Approximate values from a learned model (not simulated directly):

the strontium magnesium antimonide Sr2MgSb2 in No. 36 (at 300 kelvin) was studied in ML-r²SCAN+rVV10, where its isochoric heat capacity equals 1.18 MJ/(m³ K). Within ML-r2SCAN meta-GGA, the manganese indium antimonide MnInSb in No. 129 (remark: probably metallic, and in good metals electrons carry most of the heat) is found to have a minimum lattice thermal conductivity of 0.470 W/(m K). Within ML-r²SCAN+rVV10, MgInPSe in No. 160 (at 300 kelvin) is found to have a lattice thermal diffusivity of 13.0 mm²/s. the mercury zinc neptunium oxide HgZn2NpO6 in No. 2 was studied in ML-r2SCAN meta-GGA, where its reflectance below the gap equals 0.134.